Estimates, from a fitted model

# ML-estimated hardness [GPa]; ML-estimated thermal conductivity [W/(m K)]; ML-estimated bulk modulus [GPa]; ML-estimated shear modulus [GPa]; ML-estimated heat of formation [eV per atom]
Hf2PGe, 7.2 17.5 157 80 -1.1
magnesium germanium phosphide (MgGeP2), 8.0 21.5 71 32.9 -0.41
Mn7Ge, 6.7 7.4 104 70 -0.11
NbSi4, 11.8 28.3 164 132 -0.37
Sc2SiIr6, 9.4 11.9 262 122 -0.79
tricopper silicide (Cu3Si), 7.7 84 145 61 -0.09
LiBrO3, 2.56 1.43 30.4 19.4 -0.74
Cs7Ag3Br10, 0.327 0.339 14.8 6.2 -1.6
SrSe13, 0.93 0.62 17.5 9.3 -0.23
Pt0.95Sb0.05, 1.11 31.4 270 54 0.01
SrGe2.29Ag1.71 [I4/mmm], 3.09 24.7 64 33.5 -0.32
V2O, 8.7 23.7 220 105 -1.5
Co1.43Cr0.57FeGe, 6.2 11.2 190 78 -0.22
AlMnO3, 16.3 7.4 205 102 -2.7
P6O, 4.56 5.9 27.2 21.3 -0.34
Tl4PbAg0.03Te2.97, 1.07 0.52 28.8 16.0 -0.31
Pt0.97Au0.03, 0.85 58 287 64 0.04
NaPt2Se4, 1.70 1.90 40.4 15.9 -0.52
Lu3Co3As3Ni8Au3, 4.18 15.8 154 55 -0.45
VTcMoW, 6.6 58 274 136 -0.19
Hf0.7Pd0.3Zn2, 4.21 19.0 116 55 -0.39
Nb1.7Cr0.3AlC, 5.4 20.9 174 115 -0.49
ZrCu2Sn, 4.01 28.4 117 51 -0.39
Ru0.8Os0.2O1.95 [Pa-3], 19.3 13.4 296 124 -1.1